Al₃AsP₂ (Cc, monoclinic)
functional: ML-r²SCAN
ion-clamped dielectric constant (r²SCAN): 7.7

Sm₂O₂Se(011̄1) covered by Pd(110)
functional: ML-r²SCAN+rVV10 with HSE06 band edges
remark: this method failed a lab check; 4f levels left out
Schottky barrier to the conduction band: 1.7 eV

F-43m ZnSe(110) on Cm ScAl3N4(010) [wurtzite (11-20)]
functional: ML-r²SCAN+rVV10 with HSE06 band edges
VBO (ZnSe − ScAl₃N₄): 1.0 eV

amorphous Sb77La23 oxide
functional: ML-r²SCAN+rVV10
remark: a learned potential made the glass
E: 76 GPa

71ZrO₂·23.9Lu₂O₃·5.2Al₂O₃ glass
functional: ML-r²SCAN
remark: a learned potential made the glass
dielectric constant κ (static): 19

Mn8Nb2AlPd3Pt8 (Cm)
functional: ML-r²SCAN
bare plasma frequency ωpl: 2.3 eV

Ni₂ZnTeO₆ (P2₁/c, monoclinic)
functional: ML-HSE
low-frequency dielectric constant: 14

AlN (P6₃/mmc, hexagonal), S_N
functional: ML-PBE0
remark: further charges may be stable
trap level Et − Ev (+1/0): 5.4 eV